These calculated values have been blurred a little, so none is exact.

For Se_Ge or Se_Si at the Ge/Si0.25Ge0.75(001) heterointerface (0.79 × 10¹⁴ atoms per square centimeter) (remark: the alloy is an ordered stand-in), approximate r2SCAN gives the segregation energy from bulk Ge as about -0.01 eV.
With exchange and correlation described by approximate r2SCAN, the E(solute at interface) − E(solute in bulk In0.5Al0.5As) for Zn replacing Al or In at the interface of In0.5Al0.5As grown on InP(001) (1.43 × 10¹⁴ atoms per square centimeter) is 0.05 eV.
Within approximate HSE06, the segregation energy from bulk Si for Cu in an interfacial interstitial site of the Si-on-Si0.75Ge0.25(001) heterostructure (1.66 × 10¹⁴ atoms per square centimeter) (remark: the alloy is an ordered stand-in) comes to about -0.04 eV.
In this work, the E(solute at interface) − E(solute in bulk Si0.75Ge0.25) for interfacial H_i in Si0.75Ge0.25/Si(110) (1.19 × 10¹⁴ atoms per square centimeter) (remark: the alloy is an ordered stand-in) at the approximate r2SCAN level is 0.02 eV.
For selenium substituted for arsenic at the interface of Al0.5Ga0.5As grown on GaAs(001) (0.78 × 10¹⁴ atoms per square centimeter), the approximate r2SCAN E(solute at interface) − E(solute in bulk GaAs) is -0.03 eV.
We consider Se in place of Ge or Si at the interface of Ge on Si(111) (1.95×10¹⁴ per cm²), for which the approximate HSE06 segregation energy from bulk Ge is -0.18 eV.
The approximate r2SCAN data give the E(solute at interface) − E(solute in bulk Si0.75Ge0.25) for In in place of Ge or Si at the interface of Si0.75Ge0.25 on Si(001) (1.69×10¹⁴ per cm²) (remark: the alloy is an ordered stand-in) as about 0.1 eV.
[approximate r2SCAN] The segregation energy from bulk Si for interfacial Cl_i in Si0.5Ge0.5/Si(111) (1.95 × 10¹⁴ atoms per square centimeter) (remark: the alloy is an ordered stand-in) is -0.18 eV.
In the case of substitutional Al on Ge or Si sites at the Si0.5Ge0.5/Ge(001) interface (1.55 × 10¹⁴ atoms per square centimeter) (remark: the alloy is an ordered stand-in), the segregation energy from bulk Ge from approximate r2SCAN is about 0.00 eV.
With exchange and correlation described by approximate HSE06, the E(solute at interface) − E(solute in bulk Al0.5Ga0.5As) for Be replacing Al or Ga at the interface of Al0.5Ga0.5As grown on GaAs(001) (1.56 × 10¹⁴ atoms per square centimeter) is -0.26 eV.
